Q: What does ML-r2SCAN, quasi-harmonic to first order give for TbTeF [P213]?
A: The direction-averaged linear expansion coefficient α$_L$(300 K) computed with the r2SCAN functional is 12.2 ×10⁻⁶ K⁻¹.

Task: estimate the ML-r2SCAN, quasi-harmonic to first order result for cubic ZnCu$_5$ [F$\bar{4}$3m].
Answer: direction-averaged linear expansion coefficient α$_L$(300 K) computed with the r2SCAN functional 17.2 ×10⁻⁶ K⁻¹

Q: What does ML-r2SCAN+rVV10 give for orthorhombic CaSr$_2$As$_2$ [Ibam]?
A: The average linear thermal expansion coefficient at 300 K is 13.0 ×10⁻⁶ K⁻¹.

Q: What does ML-r2SCAN+rVV10 give for orthorhombic NpScLiS$_4$ [Imma]?
A: The average linear thermal expansion coefficient at 300 K is 9.4 ×10⁻⁶ K⁻¹.

Q: What does ML-r2SCAN meta-GGA give for tetragonal Sn$_2$C [I4$_1$/amd]?
A: The average linear thermal expansion coefficient at 300 K is 8.5 ×10⁻⁶ K⁻¹.

Q: What does ML-r2SCAN, quasi-harmonic to first order give for cubic Zr$_2$Th$_4$Se$_3$I$_6$ [P$\bar{4}$3m]?
A: The direction-averaged linear expansion coefficient α$_L$(300 K) computed with the r2SCAN functional is 13.3 ×10⁻⁶ K⁻¹.

Task: estimate the ML-r2SCAN, quasi-harmonic to first order result for Dy3HfSn3Sb3O17 [Cmcm].
Answer: direction-averaged linear expansion coefficient α$_L$(300 K) computed with the r2SCAN functional 7.2 ×10⁻⁶ K⁻¹

Q: What does ML-r2SCAN, quasi-harmonic to first order give for Sc2V2C3 [C2/m]?
A: The direction-averaged linear expansion coefficient α$_L$(300 K) computed with the r2SCAN functional is 6.1 ×10⁻⁶ K⁻¹.

Task: estimate the ML-r2SCAN, quasi-harmonic to first order result for monoclinic SnIn$_2$Rb$_2$O$_6$ [P2].
Answer: direction-averaged linear expansion coefficient α$_L$(300 K) computed with the r2SCAN functional 11.2 ×10⁻⁶ K⁻¹

Task: estimate the ML-r2SCAN meta-GGA result for monoclinic Al$_6$Sr$_2$SiO$_{13}$ [Cm].
Answer: average linear thermal expansion coefficient at 300 K 5.0 ×10⁻⁶ K⁻¹

Task: estimate the ML-r2SCAN, quasi-harmonic to first order result for rhombohedral Mg$_2$HfF$_8$ [R$\bar{3}$].
Answer: direction-averaged linear expansion coefficient α$_L$(300 K) computed with the r2SCAN functional 16.5 ×10⁻⁶ K⁻¹

Task: estimate the ML-r2SCAN meta-GGA result for triclinic ZnBa$_{35}$O$_{36}$ [P1].
Answer: average linear thermal expansion coefficient at 300 K 13.8 ×10⁻⁶ K⁻¹

Q: What does ML-r2SCAN, quasi-harmonic to first order give for monoclinic Pt$_3$Be$_2$Cu$_5$Y$_2$ [C2/m]?
A: The direction-averaged linear expansion coefficient α$_L$(300 K) computed with the r2SCAN functional is 11.9 ×10⁻⁶ K⁻¹.

Task: estimate the ML-r2SCAN, quasi-harmonic to first order result for cubic ZnCo$_4$In [F$\bar{4}$3m].
Answer: direction-averaged linear expansion coefficient α$_L$(300 K) computed with the r2SCAN functional 15.9 ×10⁻⁶ K⁻¹

Q: What does ML-r2SCAN+rVV10, quasi-harmonic to first order give for Li4HfGeO6 [C2]?
A: The direction-averaged linear expansion coefficient α$_L$(300 K) computed with the r2SCAN functional is 17.5 ×10⁻⁶ K⁻¹.

Task: estimate the ML-r2SCAN meta-GGA result for trigonal Al$_2$TeO$_6$ [P321].
Answer: average linear thermal expansion coefficient at 300 K 5.0 ×10⁻⁶ K⁻¹

Task: estimate the ML-r2SCAN meta-GGA result for orthorhombic Zr$_5$Te$_4$ [Pbca].
Answer: average linear thermal expansion coefficient at 300 K 10.8 ×10⁻⁶ K⁻¹

Task: estimate the ML-r2SCAN, quasi-harmonic to first order result for MnMg₃TmB₃C₂ [P4/nmm, no. 129].
Answer: direction-averaged linear expansion coefficient α$_L$(300 K) computed with the r2SCAN functional 9.5 ×10⁻⁶ K⁻¹

Task: estimate the ML-r2SCAN meta-GGA result for CaOs2O6 [Pmc21].
Answer: average linear thermal expansion coefficient at 300 K 4.8 ×10⁻⁶ K⁻¹

Q: What does ML-r2SCAN meta-GGA give for monoclinic Y$_4$LaCa [C2/m]?
A: The average linear thermal expansion coefficient at 300 K is 11.4 ×10⁻⁶ K⁻¹.

Q: What does ML-r2SCAN, quasi-harmonic to first order give for trigonal MnSrNa$_3$N$_3$ [P$\bar{3}$1m]?
A: The direction-averaged linear expansion coefficient α$_L$(300 K) computed with the r2SCAN functional is 20.9 ×10⁻⁶ K⁻¹.

Task: estimate the ML-r2SCAN meta-GGA result for Rh₆MnY₂LaC₄ [Cm, no. 8].
Answer: average linear thermal expansion coefficient at 300 K 8.1 ×10⁻⁶ K⁻¹

Task: estimate the ML-r2SCAN meta-GGA result for Ta3RhGe2C [F-43m].
Answer: average linear thermal expansion coefficient at 300 K 6.2 ×10⁻⁶ K⁻¹

Task: estimate the ML-r2SCAN meta-GGA result for trigonal Sn$_2$FeGa$_6$B$_3$ [P3m1].
Answer: average linear thermal expansion coefficient at 300 K 13.8 ×10⁻⁶ K⁻¹

Task: estimate the ML-r2SCAN meta-GGA result for rhombohedral Mo$_6$Zr$_4$Ba$_9$N$_2$O$_{32}$ [R$\bar{3}$c].
Answer: average linear thermal expansion coefficient at 300 K 10.8 ×10⁻⁶ K⁻¹

Task: estimate the ML-r2SCAN+rVV10 result for monoclinic Zn$_3$Mg$_2$As$_{10}$ [P2$_1$/m].
Answer: average linear thermal expansion coefficient at 300 K 9.3 ×10⁻⁶ K⁻¹

Q: What does ML-r2SCAN meta-GGA give for trigonal WH (tungsten monohydride) [P31m]?
A: The average linear thermal expansion coefficient at 300 K is 6.3 ×10⁻⁶ K⁻¹.

Task: estimate the ML-r2SCAN, quasi-harmonic to first order result for monoclinic NiMn$_8$Sc$_6$Se$_8$S$_4$ [C2/m].
Answer: direction-averaged linear expansion coefficient α$_L$(300 K) computed with the r2SCAN functional 14.3 ×10⁻⁶ K⁻¹

Task: estimate the ML-r2SCAN, quasi-harmonic to first order result for BaCaSc4O8 [P63/mmc].
Answer: direction-averaged linear expansion coefficient α$_L$(300 K) computed with the r2SCAN functional 9.7 ×10⁻⁶ K⁻¹

Q: What does ML-r2SCAN, quasi-harmonic to first order give for hexagonal PaMgB$_{14}$ [P$\bar{6}$m2]?
A: The direction-averaged linear expansion coefficient α$_L$(300 K) computed with the r2SCAN functional is 4.9 ×10⁻⁶ K⁻¹.

Task: estimate the ML-r2SCAN, quasi-harmonic to first order result for cubic PtHgCu$_6$O$_9$ [Fm$\bar{3}$m].
Answer: direction-averaged linear expansion coefficient α$_L$(300 K) computed with the r2SCAN functional 7.0 ×10⁻⁶ K⁻¹

Task: estimate the ML-r2SCAN, quasi-harmonic to first order result for rhombohedral Pb$_3$Be$_3$Lu$_2$O$_{12}$ [R3c].
Answer: direction-averaged linear expansion coefficient α$_L$(300 K) computed with the r2SCAN functional 6.4 ×10⁻⁶ K⁻¹